* amorphous SiO2/HfO2 with an oxide layer of 75% Tl and 25% Ti: ML-r2SCAN (remark: a learned potential made the glass; this method failed a lab check; the HfO2 is largely crystalline) gate threshold voltage shift -0.995 V